Estimated by a model fitted to DFT

Pnma SrRuO3(100) on P42/mnm RuO2(100) by surrogate r²SCAN+rVV10 → ideal work of separation (W_sep) 2.53 J m⁻²